Pa₂FeO₆ (001) (No. 2); ML-r²SCAN+rVV10; ionization potential (IP): 4.45 eV
K₂CaSe₂ (010) (No. 72); ML-r²SCAN+rVV10; ionization potential (IP): 4.19 eV
ordered K₀.₅Na₁.₅ZrSe₃ (010) (No. 12); ML-r2SCAN; ionization potential (IP): 5.01 eV
Ba₃As₂P (101̄0) (No. 189); ML-r²SCAN+rVV10; ionization potential (IP): 2.62 eV
SrSc₄Ge₅O₁₇ (100) (No. 11); ML-r2SCAN; ionization potential (IP): 7.17 eV
BiPbSbO₆ (0001) (No. 149); ML-r2SCAN; ionization potential (IP): 5.88 eV
NaLuS₂ (0001) (No. 166); ML-r2SCAN; ionization potential (IP): 3.13 eV
LiCuO₂ (101) (No. 88); ML-r2SCAN; ionization potential (IP): 5.71 eV
Li₅GaS₄ (201) (No. 111); ML-r2SCAN; ionization potential (IP): 5.28 eV
Na₁₆Hg₃Te₈ (101̄1) (No. 166); ML-r2SCAN; ionization potential (IP): 3.84 eV
Li₃VO₄ (111̄) (No. 15); ML-r2SCAN; ionization potential (IP): 6.38 eV
Li₁₁ZrAs₅ (111̄) (No. 8); ML-r²SCAN+rVV10; ionization potential (IP): 3.53 eV
Y₂TeSe₂ (011) (No. 71); ML-r²SCAN+rVV10; ionization potential (IP): 5.84 eV
SrCa2MnSbHF4 (R3m), (11-20) surface; ML-r2SCAN; ionization potential (IP): 3.35 eV
Na3ReO5 (P21/c), (010) surface; ML-r2SCAN; ionization potential (IP): 5.19 eV
SeO₃ (001) (No. 14); ML-r2SCAN; ionization potential (IP): 9.46 eV
InSbS₃ (112) (No. 62); ML-r²SCAN+rVV10; ionization potential (IP): 6.06 eV
Na₂SrSiO₄ (301) (No. 121); ML-r2SCAN; ionization potential (IP): 4.18 eV
CaTa₂O₄ (100) (No. 57); ML-r2SCAN; ionization potential (IP): 2.38 eV
SiS₂ (100) (No. 217); ML-r²SCAN+rVV10; ionization potential (IP): 6.52 eV
Fe₂Sc₂O₅ (111) (No. 113); ML-r²SCAN+U; ionization potential (IP): 4.17 eV
CsAsTe₂ (011) (No. 14); ML-r²SCAN+rVV10; ionization potential (IP): 4.18 eV
NaScS₂ (112̄0) (No. 166); ML-r2SCAN; ionization potential (IP): 5.50 eV
ordered Cd₀.₅Hg₀.₅Cl₂ (001) (No. 111); ML-r²SCAN+rVV10; ionization potential (IP): 7.98 eV